cubic MgLa2O4 (Fd-3m, No. 227) / ML-DD-r2SCANH / predicted band gap 5.58 eV